formula; symmetry; system; functional; remark; result
ordered Sr0.25Ca0.75Te; P63/mmc; -; ML-r²SCAN+rVV10 and r²SCAN; -; hole-polaron mass m_pol 0.54 mₑ
Sc4MoNO5; R-3; -; ML-r2SCAN meta-GGA; -; imaginary part of the interband dielectric function at 2 eV 5.21
CsAlSi3O8; P-1; -; ML-r²SCAN + SOC; -; VB spin-splitting coefficient α 0.0000 eV Å
melt-quenched amorphous Ti64N36; -; -; ML-r2SCAN meta-GGA; a learned potential made the glass; mean coordination number ⟨r⟩ 10.3
Sr3HgSb7As; P-3m1; -; ML-r²SCAN+rVV10; -; average interband ε₂ between 800 and 2500 nm 37.4
SrRuF6; R-3m; -; ML-r2SCAN meta-GGA; -; maximum spin moment within an atomic sphere 1.19 μB
Sc2O3; Ia-3; Ga substitutional on Sc (GaSc); ML-r²SCAN with HSE06 band edges; further charges may be stable; charge-state transition level (+1/0) under the CBM 5.09 eV
Nb4GaNi6B; Pm-3m; -; ML-r2SCAN meta-GGA; -; stiffness coefficient c44 81.1 GPa